# Predictions of a model fitted to DFT for possibly hypothetical materials (not first-principles results)

LaPt5 on Si(110), with segregated P
functional: ML-r²SCAN
interface energy: -0.69 J/m2